Estimates, from a fitted model

Columns: ML-estimated static relative permittivity; ML-estimated heat of formation [eV/atom]
Zr$_{0.2}$Ge$_{0.8}$O$_{2}$: 16.4, -2.33
Cs$_{1.48}$Mg$_{4.1}$Ti$_{3.9}$O$_{16}$: 11.3, -2.89
MgSnO$_{3}$ (#148): 10.0, -2.43
Cs$_{3}$P: 13.2, -0.39
Ce$_{12}$TiO$_{20}$: 21.6, -3.74
SnC$_{3}$O$_{8}$: 5.8, -1.52
Si$_{4}$N$_{3}$: 10.2, -0.83
SmTiNbO$_{6}$: 33.5, -3.35